ScPdZn₂Al (Imm2, No. 44) by ML-r2SCAN → interband ε2 (0.5 eV) 61